Estimates, from a fitted model

For each compound: ML-estimated atomic volume [Å³]; ML-estimated formation energy [eV per atom]; ML-estimated thermal conductivity κ [W/(m K)]
Be2Cr: 9.19 -0.25 30
B2H16C3Se3O12: 10.18 -1.02 1.1
GdH5C6Cl2O: 13.11 -0.57 2.0
Cs3Re2Br10O: 34.2 -1.20 0.49
BaEuTlSi3O9: 15.19 -3.07 2.4
cesium octafluororhenate(VII) (P4/nmm): 16.45 -2.33 0.9
ErH2BrO2: 12.71 -2.22 1.7
Cmc21 CaB4.3Au0.7O7F3: 10.95 -2.70 3.3
AgZnAsH2O5: 11.47 -1.22 1.3
CsBi14Br16: 35.4 -0.60 0.40
CAs2Cl2O2F2: 19.34 -1.22 1.2
Ca2HoC2O6F3: 11.91 -3.01 1.7
P2_1/c LiH8O4F: 8.09 -1.32 1.4
P6_3mc Zn2Se3O8: 13.98 -1.21 1.6
Zn2MoP2W2O16: 13.25 -2.17 2.1
Cd0.77Ni0.23S: 22.1 -0.64 2.3
PrIr2B2C: 12.86 -0.58 18
R3 Ag3MoS3F3: 17.90 -1.07 0.49
Dy0.9Ca0.1MnO3: 11.47 -3.02 2.8
La2Mn3W3N6O30: 13.24 -1.46 1.5
Rb3TaS4: 32.4 -1.44 0.9
Rb3Hg11: 29.5 -0.23 11
P2_1/c F6H5N2SbTe2: 13.66 -1.07 0.8
Cs2AgIn3Se6: 32.8 -0.87 0.49
C2/m Sc6F3Cl5: 19.38 -2.44 2.3
Cd2La5IO9: 17.78 -3.07 2.1
CdGa4O6F2: 11.56 -2.27 4.8
Sm7SbSe8O4: 22.1 -2.48 1.1
barium yttrium oxide: 15.62 -3.68 2.6
Ba5Be2Ta4O2: 26.1 -0.67 1.4
SrCr2PtO5: 11.67 -2.16 3.6
NiTiN2: 9.29 -0.93 15